ML estimates (not calculations):

ML-r2SCAN+rVV10 with HSE06 band edges run on film of Pt(111) on rock salt-structured KCl(001) finished: Schottky barrier to the conduction band = 3.73 eV
ML-r2SCAN+rVV10 with HSE06 band edges run on film of Ni(001) on spinel-structured ZnGa2O4(001) finished: Schottky barrier to the conduction band = 1.12 eV
ML-r2SCAN+rVV10 with HSE06 band edges run on Al(001) on ZrO2(001) (tetragonal zirconia structure) finished: Schottky barrier to the conduction band = 0.86 eV
ML-r2SCAN+rVV10 with HSE06 band edges run on Ce(001) on MgF2(100) (rutile structure) finished: Schottky barrier to the conduction band = 1.78 eV
ML-r2SCAN+rVV10 with HSE06 band edges run on V(110) on MgCO3(10−14) (calcite structure) finished: Schottky barrier to the conduction band = 2.18 eV
ML-r2SCAN+rVV10 with HSE06 band edges run on film of Zr(0001) on GeO2(110) (rutile type) finished: Schottky barrier to the conduction band = 0.39 eV
ML-r2SCAN+rVV10 with HSE06 band edges run on film of Cr(110) on matlockite-structured LaOCl(001) finished: Schottky barrier to the conduction band = 1.39 eV
ML-r2SCAN+rVV10 with HSE06 band edges run on film of CoAl(110) on orthorhombic perovskite-structured SrHfO3(001) finished: Schottky barrier to the conduction band = 2.00 eV
ML-r2SCAN+rVV10 with HSE06 band edges run on film of CuZn(110) on M′-fergusonite-structured YTaO4(010) finished: Schottky barrier to the conduction band = 1.19 eV
ML-r2SCAN+rVV10 with HSE06 band edges run on film of TiN(001) on SrO-terminated cubic perovskite-structured SrTiO3(001) finished: Schottky barrier to the conduction band = 0.08 eV
ML-r2SCAN+rVV10 with HSE06 band edges run on film of Ru(0001) on rock salt-structured NaF(001) finished: Schottky barrier to the conduction band = 4.35 eV
ML-r2SCAN+rVV10 with HSE06 band edges run on film of Cu3Au(111) on cubic perovskite-structured KTaO3(110) finished: Schottky barrier to the conduction band = -0.29 eV
ML-r2SCAN+rVV10 with HSE06 band edges run on NiAl(110) on Ta2O5(111) (B-type pentoxide structure) finished: Schottky barrier to the conduction band = 0.85 eV
ML-r2SCAN+rVV10 with HSE06 band edges run on film of Ce(001) on β-NaFeO2-structured LiGaO2(010) finished: Schottky barrier to the conduction band = 0.64 eV
ML-r2SCAN+rVV10 with HSE06 band edges run on Zn(0001) on MoO3(100) (molybdite structure) finished: Schottky barrier to the conduction band = 0.44 eV
ML-r2SCAN+rVV10 with HSE06 band edges run on film of Ni(111) on orthorhombic perovskite-structured LaScO3(100) finished: Schottky barrier to the conduction band = 2.43 eV
ML-r2SCAN+rVV10 with HSE06 band edges run on Ga(010) on TiO2-ended BaTiO3(001) (cubic perovskite structure) finished: Schottky barrier to the conduction band = -0.02 eV
ML-r2SCAN+rVV10 with HSE06 band edges run on film of Cu(111) on rock salt-structured BaO(001) finished: Schottky barrier to the conduction band = 1.69 eV
ML-r2SCAN+rVV10 with HSE06 band edges run on film of Fe(110) on M′-fergusonite-structured YTaO4(010) finished: Schottky barrier to the conduction band = 1.14 eV
ML-r2SCAN+rVV10 with HSE06 band edges run on Zr(0001) on ZnGa2O4(001) (spinel structure) finished: Schottky barrier to the conduction band = 0.27 eV
ML-r2SCAN+rVV10 with HSE06 band edges run on film of Cu(111) on orthorhombic perovskite-structured LaScO3(010) finished: Schottky barrier to the conduction band = 3.28 eV
ML-r2SCAN+rVV10 with HSE06 band edges run on Pd(111) on WO3(001) (monoclinic tungsten trioxide structure) finished: Schottky barrier to the conduction band = 0.35 eV
ML-r2SCAN+rVV10 with HSE06 band edges run on film of Nb(110) on spinel-structured MgGa2O4(001) finished: Schottky barrier to the conduction band = 0.85 eV
ML-r2SCAN+rVV10 with HSE06 band edges run on film of Cd(0001) on rock salt-structured LiF(001) finished: Schottky barrier to the conduction band = 5.93 eV
ML-r2SCAN+rVV10 with HSE06 band edges run on film of TiAl(101) on fluorite-structured CeO2(110) finished: Schottky barrier to the conduction band = 0.54 eV
ML-r2SCAN+rVV10 with HSE06 band edges run on Sb(0001) on WO3(010) (monoclinic tungsten trioxide structure) finished: Schottky barrier to the conduction band = 0.17 eV
ML-r2SCAN+rVV10 with HSE06 band edges run on Pt3Sn(111) on AlF3(11−20) (rhombohedral trifluoride structure) finished: Schottky barrier to the conduction band = 1.92 eV
ML-r2SCAN+rVV10 with HSE06 band edges run on film of TiAl(101) on baryte-structured BaSO4(001) finished: Schottky barrier to the conduction band = 3.00 eV
ML-r2SCAN+rVV10 with HSE06 band edges run on Hf(0001) on Al-ended LiAlO2(101) (γ-LiAlO2 structure) finished: Schottky barrier to the conduction band = 2.36 eV
ML-r2SCAN+rVV10 with HSE06 band edges run on film of Ba(110) on rhombohedral perovskite-structured LaAlO3(11−20) finished: Schottky barrier to the conduction band = 0.69 eV
ML-r2SCAN+rVV10 with HSE06 band edges run on Ni(111) on Y2O3(110) (bixbyite structure) finished: Schottky barrier to the conduction band = 2.45 eV
ML-r2SCAN+rVV10 with HSE06 band edges run on film of K(110) on Zr-terminated orthorhombic perovskite-structured CaZrO3(010) finished: Schottky barrier to the conduction band = 0.71 eV